In place of calculations or measurements, all entries below give a machine-learned model's estimate of what the named method would yield. Some random noise has been added.

According to ML-r2SCAN, the relaxed work of separation (impurity left on the energetically preferred surface) for TiN(001) in contact with Al-ended 211 MAX-type V2AlC(0001) across an interface containing 10.4 Cl atoms per square nanometre (remark: not checked against measurements) equals 0.4 J/m2.
Entry for a pair of adjacent defects in SiGe, ordered as zinc blende (the real alloy is random) comprising Pd on the Si sublattice and Ta occupying one Si site (remark: all defects neutral): ML-HSE06 pairwise binding energy = 2.0 eV.
Within ML-r2SCAN+rVV10, the interfacial work of separation (both surfaces relaxed, impurity retained by the one that binds it more strongly) for W(110)/SiO2(101) (α-cristobalite structure) with 1/3 ML of S between film and substrate (remark: this method failed a lab check: a work of adhesion's change between two substrates) comes to about 0.3 J/m².
Using ML-HSE06, we find that the binding energy (cost of moving the two defects far apart, all species neutral) for a vacancy on the In sublattice with Cu occupying one Ga site as its nearest neighbour in InGaAs2 is 0.25 eV.
Note that the ML-r2SCAN relaxed work of separation (cost per unit area of detaching the film, with the impurity on the more favourable face) for Y(0001) in contact with TaN(10-11) (ε-TaN structure) across an interface containing N at 0.25 monolayer coverage (remark: not checked against measurements) is 2.6 J/m2.
System: W(110) on B-type pentoxide-type Nb2O5(111) with Cl at a dose of 1.4e15 cm^-2 between them (remark: not checked against measurements); functional: ML-r2SCAN; relaxed work of separation (impurity left on the energetically preferred surface): about 0.01 J/m².
The ML-HSE06 functional places the defect-defect binding energy for substitutional Zr on the Sn site paired with a single Nb interstitial at nearest-neighbour distance in SnO (P4/nmm) (remark: all defects neutral) at -0.7 eV.
For a pair of adjacent defects in polar orthorhombic HfO2 comprising one Mo atom in place of a host Hf atom and the Ni_Hf substitutional defect, the pair binding strength (energy by which the neutral pair lies below its separate neutral constituents) expected from ML-HSE06 is 2.1 eV.
For V-ended VB2(0001) (aluminium diboride structure) covered first with Cl at 13.0 atoms per nm² and then with Ir(111) (remark: this method has passed no lab check, and failed one on pairs that react), the ML-r2SCAN+rVV10 work of separation (relaxed, with the impurity staying on whichever surface gives the lower energy) is 0.4 J/m².
Estimated energy of segregation (dopant at the optimal interface site minus dopant in the semiconductor) for the W interstitial sitting between the amorphous PrYO3 film and the Ge(001) surface (remark: an idealized interface; a learned potential made the glass) (ML-r2SCAN): about -3.57 eV.
ML-r2SCAN segregation energy (minimum dopant energy over interface sites minus its energy within the semiconductor) for an interstitial Cu atom at the interface of Si(111) with an overlayer of Ti5Sn3 (remark: an idealized interface): -2.36 eV.
In the ML-HSE06 description of one Zr atom in an interstitial position and an interstitial Sc atom on neighbouring sites in rock-salt MgO, the neutral-state binding energy is about 3.35 eV.
For the association energy (energy released on pairing, with all species neutral) for the nearest-neighbour pair of the Ru-on-Ge substitution and Cr on the Ge sublattice in SiGe, the ML-HSE06 value is 0.39 eV.
In this work, the pairwise binding energy for Sb occupying one O site immediately neighbouring a single W interstitial in Y2O3 (remark: all defects neutral) at the ML-HSE06 level is 3.4 eV.
Checked the ML-HSE06 binding energy (neutral pair relative to its separate neutral parts, positive if bound) for Hf0.5Zr0.5O2 in hafnia's polar orthorhombic form, with Hf and Zr in alternate (001) planes with Bi at a site normally held by O sitting right next to Ag occupying one Zr site and got 5.4 eV.
We consider a defect pair in Al2O3 (C2/m) with Pt occupying one Al site next to an interstitial Hf atom, for which the ML-HSE06 binding energy (neutral pair relative to its separate neutral parts, positive if bound) is 5.7 eV.
